Estimates, from a fitted model

Columns: ML-estimated stiffness coefficient C33 [GPa]; ML-estimated mean atomic volume [Å³]; ML-estimated Young modulus [GPa]; ML-estimated bulk modulus B [GPa]
intermetallic ZrAgGa 186 18.15 171 121
Ho₃Co₂₉Si₄B₁₀ 326 10.61 250 207
nickel silver chloride NiAgCl₃ 54 20.8 30.2 32.7
zinc dihydride 49.0 11.14 39.4 23.2
Sb₀.₉₈As₀.₀₂ (R-3m, No. 166) 45.9 30.2 60 39.9
potassium yttrium iodide KYI₄ 21.5 43.0 15.4 11.8
AlAs2CuPO10 108 12.57 90 54
MgFeH5 119 7.41 106 58
F2 11.0 15.15 8.9 4.01
molybdenum monocarbide 818 10.25 546 351
Rb2CSeO5 38.8 17.22 28.5 22.8
Eu₂Br₃F₅ 60 19.41 39.4 36.7
gallium silicide Ga₀.₉Si₀.₁ (P6₃/mmc, No. 194) 99 18.09 59 62
InCl₃O₉ 30.9 15.16 26.7 18.9
europium oxide Eu₃O₅ 214 15.46 152 145
Zr₃Si₃S₃Te₂ 66 21.1 96 54
Mg₀.₉₇Sn₀.₀₃O₂H₂ 50.1 8.29 85 40.0
Be₂GeS₄ 138 17.66 97 71
manganese bismuth oxide MnBi₂O₄ 107 16.09 67 53
Sr(LiO)₂ 157 12.09 133 80
Ag₃PSe₃ 38.8 22.8 21.6 30.0
GdTb3Si2 117 25.3 101 64
intermetallic EuTl 59 31.0 43.6 32.9
CsTaCl6 23.5 29.7 13.9 9.4
Ca₃Al₅P₃O₁₈ 237 11.13 162 113
Tm2Sn2S7 114 21.9 82 65
intermetallic SrNi 73 26.5 41.1 35.3
NiBrF (P4/nmm, No. 129) 37.8 17.58 49.4 34.7
zinc cadmium selenide Zn₀.₉₈Cd₀.₀₂Se 92 22.8 74 63
intermetallic Mn₀.₁Zn₀.₉ 131 14.72 110 86
FeNO3 88 11.39 74 62